Machine-learning estimates, not calculations

## ordered crystalline indium gallium zinc oxide in P2/m, vanadium diffusing interstitially, +3 charge state
ML-estimated r2SCAN results
migration barrier: 1.14 eV

## ZrO2 in P42/nmc, Ga on O moving with a neighbouring V_O in the +1 charge state, tetragonal
surrogate HSE06 results
migration barrier: 2.46 eV

## Si, interstitial Mn atom with charge -1, diamond-cubic
estimated r2SCAN results
energy barrier for diffusion (excluding formation): 0.75 eV

## rhombohedral YOF, diffusing I interstitials in charge state +1
ML-estimated r2SCAN results
long-range migration barrier: 1.31 eV